Estimates, from a fitted model

ML-estimated phonon thermal conductivity [W/(m K)]:
Sr$_2$TiAg$_4$Te$_5$Se | 0.375
ZnInCuS$_3$ | 6.5
SmZn2Bi2 | 2.50
V$_{0.995}$Rh$_{0.005}$As$_2$ | 12.7
Li0.13AlAg0.87Se2 | 0.69
Cu$_{0.68}$Ag$_{0.32}$InTe$_2$ | 2.08
SrEr2Se4 (Pnma) | 2.54
Sr$_3$BSb$_3$ | 1.26
Nb$_{0.8}$CoSb$_{0.96}$Ge$_{0.04}$ | 3.84
LiCdRe$_6$As$_{15}$ | 3.74
CdGaAgSe$_3$ | 0.97
EuZn$_2$Bi$_2$ (P-3m1) | 1.94
Ba$_2$ZnP$_2$ | 1.48